Estimated by a model fitted to DFT

compound	functional	remark	result
Hf3Te2(001) (I4/mmm) on a Ca2Ga2O5(110) (Ima2) substrate	ML-r2SCAN+rVV10	this method failed a lab check: work of separation	separation work 0.51 J m-2
OsSb2(010) (Pnnm) on a SnS2(0001) (P-3m1) substrate	ML-r2SCAN+rVV10	-	separation work 0.29 J m-2
SrVO3(110) with a Mo(110) overlayer	ML-r2SCAN+rVV10	this method has passed no lab check, and failed one on pairs that react	ideal work of separation (W_sep) 2.33 J m-2
TiTc(110) (Pm-3m) on a BeAl2O4(010) (Pnma) substrate	ML-r2SCAN+rVV10	this method failed a lab check: work of separation	separation work 1.86 J m-2
TiPtSn(110) (F-43m) on a Rh2S3(010) (Pbcn) substrate	ML-r2SCAN+rVV10	-	separation work 2.85 J m-2
TiN(110) with a Be(0001) overlayer	ML-r2SCAN+rVV10	this method has passed no lab check, and failed one on pairs that react	ideal work of separation (W_sep) 2.86 J m-2
FeCo(110) (Pm-3m) on an Ac2O3(0001) (P-3m1) substrate	ML-r2SCAN+rVV10	this method failed a lab check: work of separation	separation work 1.48 J m-2
Cu(110) (Fm-3m) on a VP(10-10) (P6_3/mmc) substrate	ML-r2SCAN+rVV10	-	separation work 2.49 J m-2
LuS(100) (Fm-3m) on a WS2(0001) (P6_3/mmc) substrate	ML-r2SCAN+rVV10	this method failed a lab check: work of separation	separation work 0.89 J m-2
P6/mmm FeSn(20-21) on P-3m1 SrZn2As2(10-11)	ML-r2SCAN+rVV10	this method failed a lab check: work of separation	separation work 0.88 J m-2
KBr(100) (Fm-3m) on a Gd3NbO7(010) (Cmcm) substrate	ML-r2SCAN+rVV10	-	separation work 0.52 J m-2
TiNiSn(110) (F-43m) on a NdAlO3(11-20) (R-3c) substrate	ML-r2SCAN+rVV10	-	separation work 1.8 J m-2
PtAl(110) (P2_13) on an AlSb(110) (F-43m) substrate	ML-r2SCAN+rVV10	this method failed a lab check: work of separation	separation work 1.82 J m-2
V5Si3(100) (I4/mcm) on a Tl2PtCl6(100) (Fm-3m) substrate	ML-r2SCAN+rVV10	this method failed a lab check: work of separation	separation work 1.27 J m-2
ZrRh3(110) (Pm-3m) on a MoS2(0001) (R3m) substrate	ML-r2SCAN+rVV10	this method failed a lab check: work of separation	separation work 1.87 J m-2
Cu2CdSnTe4(101) (I-42m) on a SnO2(110) (P4_2/mnm) substrate	ML-r2SCAN+rVV10	-	separation work 1.12 J m-2